Properties predicted by machine learning for possibly hypothetical materials (not simulated directly)

formula  space group  case  functional  lattice thermal conductivity (c) [W/(m K)]
InSb3O6  P21  at 300 K  ML-r²SCAN  1.31
Ag1 Sb1 Sr1  P63/mmc, #194  at 300 K  ML-r2SCAN+rVV10  1.37
B3 O11 Sc5 Se1  P-3m1, #164  at 300 K  ML-r²SCAN  3.6
Ga1 Hf1 O6 Sb1  P42nm, #102  at 300 K  ML-r²SCAN  12.8
Ca2 O4 Ti1  P21/c, #14  at 300 K  ML-r²SCAN  2.53
Ga1 Mn1 O8 V2  P-1, #2  at 300 K  ML-r2SCAN+U  4.6
B3 Cs1 Ni4 O9  P2/c, #13  at 300 K  ML-r²SCAN  3.6
sodium yttrium sulfide  R-3m, #166  at 300 K  ML-r²SCAN  2.45
Bi2 O2 Ra2 Te3  C2/m, #12  at 300 K  ML-r2SCAN+rVV10  0.93
calcium orthogermanate  P21/c, #14  at 300 K  ML-r²SCAN  2.18
Ba1 K1 O4 Pa1  I4mm, #107  at 300 K  ML-r²SCAN  1.46
In3AsP2  Cc  at 300 K  ML-r²SCAN  31.0
Cs1 F14 Fr4 N1 Pd2  Pm, #6  at 300 K  ML-r²SCAN  0.42
cesium tetrathiomolybdate  Pnma, #62  at 300 K  ML-r2SCAN+rVV10  0.41
Ca3 Ce1 H12 Sr1  Iba2, #45  at 300 K  ML-r²SCAN  5.2
YZr3N5  Cm  at 300 K  ML-r²SCAN  7.4
F2 Ho1 O6 Te2 Tl1  Pc, #7  at 300 K  ML-r²SCAN  1.05
B2 Co1 In1 O6  I-4, #82  at 300 K  ML-r2SCAN+U  15.1
As2 Cs1 K3 P2 Zn4  P-6m2, #187  at 300 K  ML-r2SCAN+rVV10  1.07
Mg1 Mn3 O4  Pnnm, #58  at 300 K  ML-r2SCAN+U  10.9
Ca1 Mg1 O4 Sn1  Imma, #74  at 300 K  ML-r²SCAN  8.0
Au3 Bi2 Dy3 Sr1 Te9  R32, #155  at 300 K  ML-r2SCAN+rVV10  0.46
C2 Li1 N4 Y1  P21/m, #11  at 300 K  ML-r²SCAN  5.4
Cd1 F6 Mo1  R-3, #148  at 300 K  ML-r²SCAN  2.27